ML-r2SCAN with HSE06 band edges gives the point defect Cr_Mg in orthorhombic calcium magnesium oxide (Ca3MgO4) (#65) (at the chemical potential limit most favorable to the defect) (remark: further charges may be stable) a formation energy with Fermi level in mid gap of -0.18 eV. ML-r2SCAN with HSE06 band edges gives the point defect v_As in hexagonal AlAsSe3Sr3 (#194) (at the chemical potential limit most favorable to the defect) (remark: further charges may be stable) a formation energy with Fermi level in mid gap of 1.50 eV. ML-r2SCAN with HSE06 band edges gives the point defect Cr_Mg in monoclinic magnesium zirconium oxide (MgZrO3) (#15) (at the chemical potential limit most favorable to the defect) (remark: further charges may be stable) a formation energy with Fermi level in mid gap of -0.43 eV. ML-r2SCAN+rVV10 with HSE06 band edges predicts that the point defect Te_i in cubic magnesium zinc telluride (Mg3ZnTe4) (#215) (at the chemical potential limit most favorable to the defect) (remark: further charges may be stable) has a formation energy with Fermi level in mid gap of 1.63 eV. ML-r2SCAN with HSE06 band edges gives Mg on Ga's site in Ga2S3 (Cc) (in the growth that favours it most) (remark: further charges may be stable) a formation energy with Fermi level in mid gap of 0.44 eV. ML-r2SCAN+rVV10 with HSE06 band edges gives the point defect F_Al in tetragonal gallium aluminum antimonide (Ga2AlSb3) (#119) (at the chemical potential limit most favorable to the defect) (remark: further charges may be stable) a formation energy with Fermi level in mid gap of 2.50 eV. an ML model of the study of a defect (r2SCAN+rVV10, against HSE06's band edges) predicts that the point defect B_Al in tetragonal Al2AsSb (#122) (remark: further charges may be stable) has a defect's formation energy in mid-gap, under the growth that favours it of 1.73 eV. an ML model of the study of a defect (r2SCAN, against HSE06's band edges, with one trapped carrier's self-interaction removed) gives the point defect Li_Hg in tetragonal mercury tin sulfide (Hg2SnS4) (#82) (remark: further charges may be stable) a defect's formation energy in mid-gap, under the growth that favours it of 0.50 eV. ML-r2SCAN with HSE06 band edges gives the point defect Zr_Nb in double perovskite Ba2InNbO6 (at the chemical potential limit most favorable to the defect) (remark: further charges may be stable) a formation energy with Fermi level in mid gap of -1.00 eV. ML-r2SCAN with HSE06 band edges predicts that the point defect Se_As in rhombohedral As2Ba3O8 (#166) (at the chemical potential limit most favorable to the defect) (remark: further charges may be stable) has a formation energy with Fermi level in mid gap of 0.24 eV. ML-r2SCAN+rVV10 with HSE06 band edges predicts that S on Se's site in GeAsSe (C2/m) (in the growth that favours it most) (remark: further charges may be stable) has a formation energy with Fermi level in mid gap of 0.04 eV. ML-r2SCAN+rVV10 with HSE06 band edges predicts that the point defect S_Se in hexagonal indium selenide (InSe) (#194) (at the chemical potential limit most favorable to the defect) (remark: further charges may be stable) has a formation energy with Fermi level in mid gap of 0.06 eV. ML-r2SCAN with HSE06 band edges gives the point defect Se_O in orthorhombic zirconium oxide (ZrO2) (#61) (at the chemical potential limit most favorable to the defect) (remark: further charges may be stable) a formation energy with Fermi level in mid gap of 2.78 eV. an ML model of the study of a defect (r2SCAN, against HSE06's band edges) predicts that the point defect H_i in triclinic Hf2N2O (#1) (remark: further charges may be stable) has a defect's formation energy in mid-gap, under the growth that favours it of 0.73 eV. an ML model of the study of a defect (r2SCAN, against HSE06's band edges) predicts that Ti on Ge's site in Ba5Ge2N6 (C2/c) (remark: further charges may be stable) has a defect's formation energy in mid-gap, under the growth that favours it of 0.23 eV. ML-r2SCAN with HSE06 band edges gives Mg on B's site in Cu3BO3 (C2/m) (in the growth that favours it most) (remark: further charges may be stable) a formation energy with Fermi level in mid gap of 1.06 eV.